Estimates for ideal, clean interfaces

| compound | method | remark | result |
|---|---|---|---|
| Ta-terminated TaB2(0001) with a CoAl(110) overlayer | surrogate r2SCAN+rVV10 | this method has passed no lab check, and failed one on pairs that react | reversible work per unit area to separate the interface into two free surfaces 4.9 J/m2 |
| film of Y2C(0001) on Nb3Te(111) | surrogate r2SCAN+rVV10 | - | work per unit area to separate the interface into two free surfaces 2.3 J/m2 |
| film of CoSi2(111) on Al(111) | surrogate r2SCAN+rVV10 | - | work per unit area to separate the interface into two free surfaces 2.2 J/m2 |
| film of HfS2(0001) on InS(101) | surrogate r2SCAN+rVV10 | - | work per unit area to separate the interface into two free surfaces 0.4 J/m2 |
| film of YPt3(110) on TlI(001) | surrogate r2SCAN+rVV10 | this method failed a lab check: work of separation | work per unit area to separate the interface into two free surfaces 1.6 J/m2 |
| Fe(110) on SrO(110) (rock salt structure) | surrogate r2SCAN+rVV10 | this method failed a lab check: a work of adhesion's change between two substrates | reversible work per unit area to separate the interface into two free surfaces 1.5 J/m2 |
| film of V8N(100) on LuS(100) | surrogate r2SCAN+rVV10 | - | work per unit area to separate the interface into two free surfaces 2.6 J/m2 |
| film of LaMg2(100) on Zr(0001) | surrogate r2SCAN+rVV10 | - | work per unit area to separate the interface into two free surfaces 2.3 J/m2 |
| film of VNi3(112) on Sn(100) | surrogate r2SCAN+rVV10 | - | work per unit area to separate the interface into two free surfaces 2.9 J/m2 |
| RuAl(110) on SrMoO4(001) (scheelite structure) | surrogate r2SCAN+rVV10 | this method failed a lab check: a work of adhesion's change between two substrates | reversible work per unit area to separate the interface into two free surfaces 0.9 J/m2 |
| film of PrPt2(100) on IrGe(011) | surrogate r2SCAN+rVV10 | - | work per unit area to separate the interface into two free surfaces 3.2 J/m2 |
| P63/mmc Hf2S(10-12) on C2/m HgCdO2(100) | surrogate r2SCAN+rVV10 | this method failed a lab check: work of separation | work per unit area to separate the interface into two free surfaces 4.3 J/m2 |
| film of MnSb(10-10) on Ti3AlN(111) | surrogate r2SCAN+rVV10 | - | work per unit area to separate the interface into two free surfaces 2.5 J/m2 |
| film of Mo(110) on NbAu2(11-20) | surrogate r2SCAN+rVV10 | - | work per unit area to separate the interface into two free surfaces 5 J/m2 |
| Pnma ThS2(100) on Fm-3m KH(100) | surrogate r2SCAN+rVV10 | - | work per unit area to separate the interface into two free surfaces 0.3 J/m2 |
| film of CrSb(0001) on Nb3Te(111) | surrogate r2SCAN+rVV10 | - | work per unit area to separate the interface into two free surfaces 2.9 J/m2 |
| film of Sr(0001) on TiIr3(111) | surrogate r2SCAN+rVV10 | - | work per unit area to separate the interface into two free surfaces 2.6 J/m2 |
| film of Ti2O(01-11) on Co2MnGe(100) | surrogate r2SCAN+rVV10 | - | work per unit area to separate the interface into two free surfaces 4 J/m2 |
| film of CsBr(110) on Cs2ZrCl6(110) | surrogate r2SCAN+rVV10 | - | work per unit area to separate the interface into two free surfaces 0.2 J/m2 |
| film of β-Co(110) on body-centered cubic W(110) | surrogate r2SCAN+rVV10 | - | work per unit area to separate the interface into two free surfaces 5.2 J/m2 |
| Pm-3m MgPd(110) on P-4m2 Si3Ge(210) [diamond structure (310)] | surrogate r2SCAN+rVV10 | this method failed a lab check: work of separation | work per unit area to separate the interface into two free surfaces 2.2 J/m2 |
| film of Co3O4(100) on SrBi2Ta2O9(100) | surrogate r2SCAN+rVV10 | - | work per unit area to separate the interface into two free surfaces 2.2 J/m2 |
| R-3m RbSmSe2(0001) on F-43m GaN(110) | surrogate r2SCAN+rVV10 | - | work per unit area to separate the interface into two free surfaces 0.4 J/m2 |
| film of FeNi3(111) on SrMg2As2(0001) | surrogate r2SCAN+rVV10 | this method failed a lab check: work of separation | work per unit area to separate the interface into two free surfaces 1.6 J/m2 |